Rough figures, taken from calculations and perturbed at random.

The approximate r2SCAN meta-GGA functional places the vacancy formation energy E_f for vacancy-assisted diffusion of substitutional Si on Ag sites in Ag (elemental silver) at 1.1 eV.
Approximate HSE06 hybrid DFT | vacancy-assisted diffusion of substitutional Te on As sites in AlAs (aluminium arsenide) (q=+2) (remark: The guest and the vacancy have formal charges of one sign, so they may repel, and be kept together only by the definition) | energy at the top of the highest solute-atom jump | about 2.5 eV
Approximate r2SCAN meta-GGA predicts the ΔE relative to the closest pair (lowest found, q = 0, d = 4.28 Å) for a C(O)-W(Hf) pair in monoclinic hafnium dioxide (P21/c, #14) (remark: C_O–W_Hf can rearrange into a lower defect) to be 3.8 eV.
This section concerns a substitutional Fe impurity (Al or Ga site) at the AlN/GaN(0001) interface (2.85×10¹⁴ cm⁻²), whose partition energy E_part (in AlN − in GaN) in approximate HSE06 hybrid DFT is -0.1 eV.
Evaluating the E_bind (neutral defects, energy cost of separating the pair) for an As(Ge)-N(O) pair in rutile germanium oxide (P42/mnm, #136) with approximate HSE06 hybrid DFT gives about 2.62 eV.
For the ΔE relative to the closest pair (lowest found, q = 0, d = 4.64 Å) of F on O's site next to N on O's site in bixbyite In2O3 (Ia-3), approximate r2SCAN meta-GGA yields 0.47 eV.
This section concerns a Sn(Hf)-V(Hf) pair in monoclinic hafnium dioxide (P21/c, #14) (remark: Sn_Hf–v_Hf(-4) may not be converged; Sn_Hf–v_Hf can rearrange into a lower defect), whose metastable (4-/3-) level's depth below the conduction band minimum in approximate HSE06 hybrid DFT is 4.01 eV.
The predicted energy to transfer the dopant from the GaAs interior to the interface for Te substituting for As at the AlAs/GaAs(001) heterointerface (1.56×10¹⁴ cm⁻²), using approximate r2SCAN meta-GGA, is 0.0 eV.
The approximate HSE06 + SOC data give the VBO (MgS0.8125Se0.1875 relative to ZnSe) for MgS0.8125Se0.1875/ZnSe on GaAs(001) as about -1.3 eV.
Result for a C(O)-Ga(In) pair in bixbyite indium sesquioxide (Ia-3, #206), approximate HSE06 hybrid DFT level, E_bind (neutral defects, energy cost of separating the pair): 1.42 eV.
For the dopant segregation energy (interface minus Ge bulk) for the Ge/Si(001) heterostructure with an interfacial Ge or Si atom replaced by Ga (0.84×10¹⁴ cm⁻²), the approximate r2SCAN meta-GGA value is about 0.1 eV.
We consider NaNbO3/KTaO3 on SrTiO3(001) (remark: this method failed a lab check: barrier for electrons), for which the approximate dielectric-dependent hybrid + SOC CBO (KTaO3 relative to NaNbO3) is 0.45 eV.
The 3D migration energy Em (upper bound) that approximate r2SCAN meta-GGA assigns to vacancy-assisted diffusion of substitutional F on N sites in WC-type tantalum mononitride (P-6m2, #187) is about 6.45 eV.
With approximate HSE06 + SOC, the VBO (Al0.5Ga0.5Sb relative to In0.4375Al0.5625As0.375Sb0.625) for Al0.5Ga0.5Sb/In0.4375Al0.5625As0.375Sb0.625 on Al0.5Ga0.5Sb(001) is 0.0 eV.
Going by approximate HSE06 hybrid DFT, the ΔE for impurity transfer (bulk Si → bulk Si0.75Ge0.25) for Zn in place of Ge or Si at the interface of Si0.75Ge0.25 on Si(110) (1.19×10¹⁴ per cm²) (remark: the alloy is an ordered stand-in) should be about -0.26 eV.
Approximate r2SCAN meta-GGA (4-/3-) level relative to the valence band maximum for a Mg(Si)-Mg(Si) pair in β-trisilicon tetranitride (remark: Mg_Si–Mg_Si(-4) may not be converged): about 1.88 eV.
When Br(i) migration in ordered ferroelectric Hf0.5Zr0.5O2 (Pc, #7, q=-1) (remark: In r2SCAN a form with the displaced host atom further from the guest, or the host further rearranged, lies up to 0.6 eV below the lowest compact form) is treated with approximate r2SCAN meta-GGA, the 3D migration energy Em (upper bound) is 1.9 eV.
Note on Cl migration by the interstitial mechanism in AlN (P63mc, wurtzite, charge -1) (remark: r2SCAN's barrier changed by +0.32 eV from the smaller supercell to the larger, so it may not be converged in the cell's size): energy barrier for migration within the (0 0 1) plane with approximate r2SCAN meta-GGA is 0.7 eV.
